These calculated values have been blurred a little, so none is exact.

System: hexagonal LaSeF (10$\bar{1}$2) with a cubic LaMg$_2$ (111) overlayer (remark: this method failed a lab check: work of separation); functional: approximate r²SCAN+rVV10; separation work: 1.53 J/m^2.
Within approximate r²SCAN+rVV10, the separation work for rhombohedral KBrO$_3$ (11$\bar{2}$0) with an orthorhombic V$_3$B$_4$ (001) overlayer (remark: this method failed a lab check: work of separation) comes to about 4.8 J/m^2.
Evaluating the separation work for cubic Sc$_3$InN (100) with a fcc Al (100) overlayer with approximate r²SCAN+rVV10 gives 2.30 J/m^2.
Using approximate r²SCAN+rVV10, we find that the ideal work of separation (W$_{sep}$) for Pd (001) on top of InTaO$_4$ ($\bar{1}$11) (wolframite type) (remark: this method failed a lab check: a work of adhesion's change between two substrates) is 1.4 J/m^2.
For the separation work for hexagonal MoTe$_2$ (0001) with a cubic Cs$_2$TeCl$_6$ (111) overlayer, the approximate r²SCAN+rVV10 value is about 0.1 J/m^2.
